Properties predicted by machine learning for real and hypothetical materials.

ML-HSE06 gives BaK4O12U3 (Im-3m) an estimated Eg of 3.91 eV.
ML-HSE06 gives Mn3O12V4Y (R-3) an estimated Eg of 1.47 eV.
ML-HSE06 predicts that Al3GaIn2O9 (P21) has an estimated Eg of 4.37 eV.
ML-HSE06 gives MgN4Sc2 (I41/amd) an estimated Eg of 0.00 eV.
ML-HSE06 predicts that Cd2F8ScSr (P-31m) has an estimated Eg of 0.00 eV.
ML-HSE06 predicts that GeO6PV (P3) has an estimated Eg of 2.78 eV.
ML-GW (G₀W₀@HSE06) predicts that Ca2H4Ir (I4/mmm) has an estimated Eg of 1.20 eV.
ML-HSE06 gives As4Sr3Ta (Pnma) an estimated Eg of 0.00 eV.
ML-HSE06 gives As2CoO8Sc (Cmmm) an estimated Eg of 2.21 eV.
ML-HSE06 gives MnAl2IrO6 (P1) an estimated Eg of 1.12 eV.
ML-HSE06 predicts that AlBeMgNaTe4 (I-4) has an estimated Eg of 2.93 eV.
ML-HSE06 gives C6H8N2PtO4S (Cmcm) an estimated Eg of 3.13 eV.